ML estimates for possibly hypothetical materials.

[ML-HSE06 + spin-orbit coupling] Al0.0625Ga0.9375As0.6875P0.3125/In0.3125Al0.5Ga0.1875As heterojunction grown on GaAs(001) (remark: this method failed a lab check): conduction band offset Ec(second layer) − Ec(first layer) = -0.02 eV
[ML-HSE06 + spin-orbit coupling] CdTe/MgSe0.4375Te0.5625 on GaSb(110) (remark: this method failed a lab check): conduction band offset Ec(second layer) − Ec(first layer) = 0.60 eV
[ML-HSE06 + spin-orbit coupling] In0.625Al0.375As0.4375Sb0.5625/Ga0.625Al0.375Sb heterojunction grown on In0.8125Al0.1875As0.3125P0.6875(110) (remark: this method failed a lab check): conduction band offset Ec(second layer) − Ec(first layer) = 0.23 eV
[ML-HSE06 + spin-orbit coupling] GaAs0.875Sb0.125/In0.5Al0.5As0.375P0.625 on In0.5Al0.5As0.375P0.625(001) (remark: this method failed a lab check): conduction band offset Ec(second layer) − Ec(first layer) = 0.42 eV